Estimates from a network trained on simulations for materials that may not exist

With ML-r2SCAN+rVV10, we obtain for amorphous silicon yttrium boron oxynitride (Si₀.₆₉Y₀.₂₃B₀.₀₈O₁.₂₉₆N₀.₃₆₆) (remark: a learned potential made the glass) a formation energy of -2.68 eV per atom.

With an ML model of the study of a defect (r2SCAN+rVV10, against HSE06's band edges), we obtain for Oᵢ in Pb₂SbI (space group #166) (remark: further charges may be stable) a formation energy of the defect with the Fermi level at mid-gap, under growth conditions that favour it of 0.87 eV.